Estimates, from a fitted model

Table. ML-estimated rigidity modulus [GPa].
Gd3Nb2Au: 30
Ti2SnNi: 51
Nb2In0.65Sn0.35C: 90
Ni4Sb5.17Sn6.83: 40
KBaEuAlF8: 27
SeF6: 4.3
TlNiF3 (Pm-3m): 40
NbVCr2O8: 77